Estimates from a network trained on simulations.

When glassy (Ta2O5)0.88(Ga2O3)0.06(Al2O3)0.06 is calculated with ML-r²SCAN+rVV10 (remark: a learned potential made the glass), the formation energy per atom (E_form) is -2.99 eV/atom.
We ran ML-r²SCAN with HSE06's shift on glassy Ge8Te83Se9 (remark: a learned potential made the glass; this method failed a lab check) and found that its estimated E_g (Tauc) is 0.57 eV.